# Predictions of a model fitted to DFT for known or invented materials

The (0001) surface plane of trigonal PdCu2Bi in P3 was studied in ML-GGA-PBEsol, where its work function equals 4.2 eV.
CsB3O5 in P212121 was studied in ML-HSE06, where its predicted band gap equals 7.1 eV.
monoclinic Bi2Si4O11 in P2/c was studied in ML-r²SCAN, where its mean electron effective mass equals 1.7 electron masses.
Y2RhSi2 in Pn-3 was studied in ML-HSE06, where its predicted band gap equals 0.0 eV.
SiGe(110) contacted by NiSi2 was studied in ML-r2SCAN with HSE06 band edges (remark: this method failed a lab check), where its electron barrier equals 0.7 eV.
Within ML-r2SCAN+rVV10, Sr4Cu8Te9Se3 in P-1 is found to have a bulk modulus of 46 GPa.
Within ML-PBE0, monoclinic V2Mo2O11 in P21/m is found to have an electronic permittivity of 5.1.
Within ML-r2SCAN+rVV10, orthorhombic CrSn in Pnma is found to have a bulk modulus of 66 GPa.
Within ML-GGA-PBEsol, hexagonal FeCo7GeB2 in P6/mmm is found to have a resistivity at 300 K of 45 μΩ cm.
tetragonal Ga2Ag4InSn3 in P-4m2 was studied in ML-r²SCAN, where its bulk modulus equals 66 GPa.
amorphous Ga6Ge54Te40 was studied in an ML model of a learned potential, where its density equals 5.2 g/cm³.
amorphous (HfO2)0.83(SrO)0.1(ZrO2)0.07 was studied in ML-r2SCAN+rVV10 (remark: a learned potential made the glass), where its density equals 8.7 g/cm³.
Within ML-r²SCAN, cubic Mn8V14PtSe49O3 in Pa-3 is found to have an electronic permittivity by r2SCAN of 13.
Within ML-r²SCAN, an amorphous SiO2/HfO2 stack with an oxide layer whose cations are 75% tungsten and 25% tantalum (remark: a learned potential made the glass; this method failed a lab check; the HfO2 is largely crystalline) is found to have a threshold shift of -0.22 V.
monoclinic C2H8CaO6P2 in C2/c was studied in ML-r2SCAN, quasi-harmonic to first order, where its mean linear thermal expansion at 300 K by r2SCAN equals 17 10⁻⁶/K.
Within ML-r²SCAN, orthorhombic Sr2ScGaO5 in Cmc21 is found to have a shear modulus of 57 GPa.